{"formula": "Pbca HfO2(010) on P-4m2 InGaP2(100) [zincblende (110)]", "xc": "ML-r2SCAN+rVV10 with HSE06 band edges", "valence offset (film less substrate) [eV]": -3.5}
{"formula": "F-43m AlP(100) on top of R-3c TeO3(01-12), coincidence cell 2", "xc": "ML-r2SCAN+rVV10 with HSE06 band edges", "valence offset (film less substrate) [eV]": 2.1}
{"formula": "Fm-3m PbSe(100) on top of F-43m GaAs(110)", "xc": "ML-r2SCAN+rVV10 with HSE06 band edges", "valence offset (film less substrate) [eV]": 0.1}
{"formula": "P63mc ZnO(10-10) on Pmc21 ScAlN2(110) [wurtzite (10-10)]", "xc": "ML-r2SCAN+rVV10 with HSE06 band edges", "valence offset (film less substrate) [eV]": -0.8}
{"formula": "Fm-3m LiBr(100) on Pm-3m KZnF3(110)", "xc": "ML-r2SCAN+rVV10 with HSE06 band edges", "valence offset (film less substrate) [eV]": 2.0}
{"formula": "P2_1/m ZrS3(001) on top of Fd-3m Si(111)", "xc": "ML-r2SCAN+rVV10 with HSE06 band edges", "valence offset (film less substrate) [eV]": -0.8}
{"formula": "Fd-3m Mg2GeO4(110) on P4/nmm BaHfN2(001), fit 2", "xc": "ML-r2SCAN+rVV10 with HSE06 band edges", "valence offset (film less substrate) [eV]": -3.9}
{"formula": "P42/nmc HfO2(101) on P-4m2 InGaP2(100) [zincblende (110)]", "xc": "ML-r2SCAN+rVV10 with HSE06 band edges", "valence offset (film less substrate) [eV]": -3.2}
{"formula": "F-43m BP(111)B on top of P4_2/nmc HfO2(101)", "xc": "ML-r2SCAN+rVV10 with HSE06 band edges", "valence offset (film less substrate) [eV]": 3.7}
{"formula": "P6_3/m Sr3GaN3(0001) on top of Pnma BiF3(100)", "xc": "ML-r2SCAN+rVV10 with HSE06 band edges", "valence offset (film less substrate) [eV]": 2.9}
{"formula": "Fm-3m SrF2(111) on top of Fm-3m Rb2PtCl6(111)", "xc": "ML-r2SCAN+rVV10 with HSE06 band edges", "valence offset (film less substrate) [eV]": -1.8}
{"formula": "P-3m1 BaMg2As2(10-11) on top of P-4m2 AlInP2(100) [zincblende (110)], coincidence cell 2", "xc": "ML-r2SCAN+rVV10 with HSE06 band edges", "valence offset (film less substrate) [eV]": 0.4}
{"formula": "I-42d ZnSnP2(110) on top of C2/m As2Te3(001)", "xc": "ML-r2SCAN+rVV10 with HSE06 band edges", "valence offset (film less substrate) [eV]": -0.3}
{"formula": "P-43m Cu3TaTe4(110) on top of Fd-3m CoCr2O4(110)", "xc": "ML-r2SCAN+rVV10 with HSE06 band edges", "valence offset (film less substrate) [eV]": 1.6}
{"formula": "F-43m CdS(110) on Fdd2 Ag2O3(010)", "xc": "ML-r2SCAN+rVV10 with HSE06 band edges", "valence offset (film less substrate) [eV]": 0.6}
{"formula": "P4_2/mnm GeO2(100) on top of P6_3/mmc K3P(0001)", "xc": "ML-r2SCAN+rVV10 with HSE06 band edges", "valence offset (film less substrate) [eV]": -3.5}
{"formula": "Pnma CaSnO3(010) on top of R-3c GaF3(01-12)", "xc": "ML-r2SCAN+rVV10 with HSE06 band edges", "valence offset (film less substrate) [eV]": 3.1}
{"formula": "Pm-3m TlBr(110) on top of Fd-3m Pb(110)", "xc": "ML-r2SCAN+rVV10 with HSE06 band edges", "valence offset (film less substrate) [eV]": -1.7}
{"formula": "P6_3/mmc ScAl3C3(0001) on top of 4H SiC(0001)A", "xc": "ML-r2SCAN+rVV10 with HSE06 band edges", "valence offset (film less substrate) [eV]": 1.3}
{"formula": "R-3 NiTiO3(0001) on P63/mmc MoSe2(0001)", "xc": "ML-r2SCAN+rVV10 with HSE06 band edges", "valence offset (film less substrate) [eV]": -0.8}
{"formula": "Fm-3m KI(110) on top of Fm-3m RbH(110), coincidence cell 3", "xc": "ML-r2SCAN+rVV10 with HSE06 band edges", "valence offset (film less substrate) [eV]": -1.1}
{"formula": "Fm-3m GeTe(100) on I-42d AgAlTe2(101)", "xc": "ML-r2SCAN+rVV10 with HSE06 band edges", "valence offset (film less substrate) [eV]": 0.9}
{"formula": "P-3m1 HfS2(0001) on C2/c Nb2O5(111)", "xc": "ML-r2SCAN+rVV10 with HSE06 band edges", "valence offset (film less substrate) [eV]": 1.2}
{"formula": "P3_121 Te(10-10) on top of P-3m1 CaZn2As2(10-11)", "xc": "ML-r2SCAN+rVV10 with HSE06 band edges", "valence offset (film less substrate) [eV]": -0.5}
{"formula": "Cmcm La3TaO7(001) on P42/mnm TiO2(100)", "xc": "ML-r2SCAN+rVV10 with HSE06 band edges", "valence offset (film less substrate) [eV]": 0.4}
{"formula": "I4/mmm Sr4As2O(001) on top of Fm-3m RbBr(100)", "xc": "ML-r2SCAN+rVV10 with HSE06 band edges", "valence offset (film less substrate) [eV]": 3.3}
{"formula": "R-3m MgAl2Se4(0001) on top of Fm-3m PbTe(100)", "xc": "ML-r2SCAN+rVV10 with HSE06 band edges", "valence offset (film less substrate) [eV]": -0.7}
{"formula": "Fm-3m CrN(100) on top of Fd-3m Ge(100), coincidence cell 4", "xc": "ML-r2SCAN+rVV10 with HSE06 band edges", "valence offset (film less substrate) [eV]": -1.1}
{"formula": "Ibam Na3AgO2(112) on top of F-43m TbNiSb(110)", "xc": "ML-r2SCAN+rVV10 with HSE06 band edges", "remark": "4f levels left out", "valence offset (film less substrate) [eV]": -1.5}
{"formula": "Fm-3m SrO(100) on Fm-3m MgSe(100)", "xc": "ML-r2SCAN+rVV10 with HSE06 band edges", "valence offset (film less substrate) [eV]": -1.5}
{"formula": "P4/nmm BaHI(001) on top of F-43m GaAs(110), coincidence cell 2", "xc": "ML-r2SCAN+rVV10 with HSE06 band edges", "valence offset (film less substrate) [eV]": -1.0}
{"formula": "P-3m1 Rb2PtC2(11-20) on top of C2/c Bi2Se3O10(100)", "xc": "ML-r2SCAN+rVV10 with HSE06 band edges", "valence offset (film less substrate) [eV]": 3.6}